Compound	Symmetry	System	Functional	Defect formation energy [eV]
AlHfNbO6	Pna21	neutral O vacancy, O-rich	ML-HSE06	6.31
S$_2$SeSrZr	Pnma	neutral S monovacancy, S-rich chemical potentials	ML-r2SCAN+rVV10	3.72
Mo$_2$O$_{14}$Ta$_2$W	P$\bar{1}$	neutral O monovacancy, O-rich chemical potentials	ML-r2SCAN+rVV10	3.51
NaV6Cu15Se2S24	P21	neutral S vacancy, S-rich	ML-r2SCANh	2.24
AuNiSe$_2$	P4/mbm	neutral Se monovacancy, Se-rich chemical potentials	ML-r2SCAN+rVV10	2.04
AlBiO$_6$Sm$_2$	Pm	neutral O monovacancy, O-rich chemical potentials	ML-r2SCANh	4.38
AlN$_2$Zr$_4$	P6$_3$/mmc	neutral N monovacancy, N-rich chemical potentials	ML-r²SCAN	4.43
AgAu$_4$Zr	F$\bar{4}$3m	neutral Zr monovacancy, Zr-rich chemical potentials	ML-r²SCAN	1.74
AgNi$_8$Pd	P$\bar{4}$2m	neutral Ag monovacancy, Ag-rich chemical potentials	ML-r2SCAN+rVV10	0.95
InNa$_2$	C222$_1$	neutral In monovacancy, In-rich chemical potentials	ML-r²SCAN	1.07
CrGaNbO$_7$	P$\bar{1}$	neutral O monovacancy, O-rich chemical potentials	ML-r2SCAN+U	2.43
PtAsTe4	C2/m	neutral Te vacancy, Te-rich	ML-r2SCAN+rVV10	0.64
AuMn$_7$N$_2$	P4/mmm	neutral Mn monovacancy, Mn-rich chemical potentials	ML-r²SCAN	1.20
NbMoAs4	Cm	neutral Mo vacancy, Mo-rich	ML-r²SCAN	2.70
FeZn$_3$	Pmmn	neutral Zn monovacancy, Zn-rich chemical potentials	ML-r²SCAN	0.84
GdLaO$_4$Rb$_2$	P$\bar{3}$m1	neutral Gd monovacancy, Gd-rich chemical potentials	ML-r²SCAN	12.61
Pd3CdAl2O	Fd-3m	neutral O vacancy, O-rich	ML-r²SCAN	3.15
Ag$_3$Co$_3$HgRuSc$_3$	C2/m	neutral Co monovacancy, Co-rich chemical potentials	ML-r²SCAN	0.80
HfCl$_2$·H$_2$O	Pnma	neutral O monovacancy, O-rich chemical potentials	ML-r2SCAN+U+rVV10	4.61
BaClO$_4$Re	Pmn2$_1$	neutral O monovacancy, O-rich chemical potentials	ML-r²SCAN	3.81
Cu$_3$GeKO$_{12}$Ta$_3$	P2$_1$/m	neutral O monovacancy, O-rich chemical potentials	ML-PBEsol	3.42
Cs$_2$Pb$_2$Se$_3$	C2/c	neutral Se monovacancy, Se-rich chemical potentials	ML-r2SCAN+rVV10	2.42
Cr$_7$La$_7$O$_{30}$	R$\bar{3}$	neutral O monovacancy, O-rich chemical potentials	ML-r2SCAN+U	1.74
Ag$_5$S$_6$Sr$_2$Y	C2/m	neutral Sr monovacancy, Sr-rich chemical potentials	ML-r2SCAN+rVV10	6.49